* K3LiIrO4 [C2/c, #15], (100) slab: ML-r2SCAN meta-GGA surface energy 0.42 J/m²